Read every value below as a machine-learned estimate of what the stated method would give, not as a calculation or measurement. Some random noise has been added.

According to estimated r2SCAN, the interfacial segregation energy for interstitial Zr at an interface site in the Ru/SiGe (001) stack (remark: an idealized interface) equals -3.6 eV.
As for one Si atom in place of a host Ge atom at the interface of V₃Si on Ge (001) (remark: an idealized interface), the best-site segregation energy (interface minus semiconductor interior) with estimated r2SCAN comes out at -0.2 eV.
Within estimated r2SCAN, the segregation energy per atom (most stable interface position minus a position inside the semiconductor) for W at an interstitial site in the interfacial region of YGe/Si (110) (remark: an idealized interface) comes to -3.2 eV.
In estimated r2SCAN, the dopant segregation energy (positive if the dopant prefers the semiconductor interior to every interface site) associated with substitutional In on the Si site sitting between the ScNiSi (relaxed from COD 1523283) film and the Si (001) surface (remark: an idealized interface) is -0.8 eV.
Modelling the Ag interstitial sitting between the a-HfSiO₄ film and the Si (001) surface (remark: an idealized interface; a learned potential made the glass) with estimated r2SCAN, one finds that the bulk-to-interface transfer energy (dopant energy at the best interface site minus that in the semiconductor) is -0.66 eV.
The predicted dopant segregation energy (positive if the dopant prefers the semiconductor interior to every interface site) for the Ga_Si substitutional defect located at the Si (001)/a-Zn₀.₇Zr₀.₃O₁.₃ boundary (remark: an idealized interface; a learned potential made the glass), using estimated r2SCAN, is about 0.10 eV.
For substitutional Mg on the Si site sitting between the W₅Si₃ (W5Si3 type) film and the Si (111) surface (remark: an idealized interface), the estimated r2SCAN best-site segregation energy (interface minus semiconductor interior) is -3.51 eV.
Our estimated r2SCAN estimate of the segregation energy (best interface site versus semiconductor bulk, negative values favour pile-up) for the Ge-on-Si substitution at the interface of Nb₃Ge (A15) on Si (111) (remark: an idealized interface) is -0.2 eV.
Entry for the Ti interstitial at the interface that SiGe (110) forms with Pt₂Si (ThH2 type) (remark: an idealized interface): estimated r2SCAN interfacial dopant segregation energy = about -2.4 eV.
In estimated r2SCAN, the interfacial segregation energy (energy at the preferred interface site, taking the semiconductor interior as zero) associated with the P-on-Si substitution at the junction of BaSi₆ and Si (001) (remark: an idealized interface) is -1.5 eV.
If estimated r2SCAN is used for YB₂ on Si (001) with the O interstitial at the interface (remark: an idealized interface), the resulting minimum segregation energy (interface minus semiconductor interior, at the most favourable site) is about -1.6 eV.
Turning to the Y/SiGe (001) heterointerface hosting the Sc_i defect (remark: an idealized interface), the estimated r2SCAN interface segregation energy (lowest-energy interface site minus semiconductor bulk site) amounts to -1.46 eV.
